Output of a DFT surrogate for real and hypothetical materials

Mn3(BF4)F5 (#14); ML-r2SCAN+rVV10; effective mass (holes) 21 m0
MnAsO4 (P21/c); ML-r2SCAN+U; effective mass (holes) 4 m0
CsAgHfO3 (#11); ML-r2SCAN+rVV10; effective mass (holes) 3.0 m0
Cs2B12Br12 (#148); ML-r2SCAN+rVV10; effective mass (holes) 8 m0
TlV3Pt2Se6O28 (#111); ML-r2SCAN+rVV10; effective mass (holes) 11 m0
SrCdO2 (#14); ML-DFT-r2SCAN; effective mass (holes) 1.6 m0
RhOsSbTeS2 (P21); ML-DFT-r2SCAN; effective mass (holes) 0.8 m0
RaThN2 (#194); ML-DFT-r2SCAN; effective mass (holes) 0.8 m0
KAcHfV2O9 (#107); ML-DFT-r2SCAN; effective mass (holes) 4 m0
Bi2TeMo2Se6 (#82); ML-r2SCAN+rVV10; effective mass (holes) 1.5 m0
CsBeVS3 (C2/m); ML-DFT-r2SCAN; effective mass (holes) 5 m0
erniggliite (Tl2SnAs2S6), carriers: holes; ML-HSE06 with spin-orbit coupling where it matters, averaged at 300 K, over all directions; average hole effective mass (HSE06) 1.2 m0